Surrogate-model predictions

[ML-predicted HSE] 3C-silicon carbide (space group No. 216), Co hopping between interstitial positions, charge state +2: migration barrier = 2.48 eV